These notes report only estimates from a machine-learned model of what the named methods would give, not calculations or measurements. Some random noise has been added.

Based on surrogate HSE06, the defect-defect binding energy for one Ni atom in place of a host Ge atom with one Au atom in an interstitial position as its nearest neighbour in germanium (remark: all defects neutral) is estimated at about 1.31 eV.
The pairwise binding energy obtained with surrogate HSE06 for the 1NN complex of one Br atom in place of a host Si atom with the H interstitial in SiGe (F-43m) (remark: all defects neutral) is 1.9 eV.
For germanium containing the Fe_Ge substitutional defect and Nb occupying one Ge site as nearest neighbours, the surrogate HSE06 pair binding energy (neutral charge states, negative if unbound) is 2.3 eV.
As for the interface between RuAl(110) and In2O3(110) (bixbyite structure) containing N at a coverage of 0.42 ML (remark: not checked against measurements), the relaxed interfacial work of separation with surrogate r2SCAN comes out at about 1.66 J/m2.
Surrogate HSE06 puts the binding energy for one Ta atom in an interstitial position and substitutional S on the Si site on neighbouring sites in SiGe, ordered as zinc blende (the real alloy is random) (remark: all defects neutral) at about 1.26 eV.
The surrogate r2SCAN value of the separation energy per unit area (after relaxation, impurity kept on the side that minimizes the energy) for the interface between Au(001) and rock salt-type NaF(001) containing O at an areal density of 12.4 nm^-2 (remark: not checked against measurements) is 0.04 J/m2.
The binding energy for the nearest-neighbour configuration of interstitial Li and Ru at a site normally held by Cu in cuprite Cu2O (remark: all defects neutral), according to surrogate HSE06, is 1.3 eV.
For a system consisting of the Sc/SiGe(001) heterointerface hosting an interstitial O atom (remark: an idealized interface), the surrogate r2SCAN interfacial segregation energy (energy at the preferred interface site, taking the semiconductor interior as zero) is -2.33 eV.
System: H occupying one Ge site paired with S at an interstitial site at nearest-neighbour distance in germanium (remark: all defects neutral); functional: surrogate HSE06; defect-pair binding energy: about 2.4 eV.
